# Output of a DFT surrogate for known or invented materials

Calculations on Sc13Si3Ni9AsPt (Cm) with ML-r²SCAN yield a fractional change in magnetic moment per fractional change in volume of 2.71.
Calculations on tetragonal Rh5Pt6Zn4Nb6La3 (P4/mmm) with ML-r²SCAN yield a reflectance at 633 nm of 56.4 %.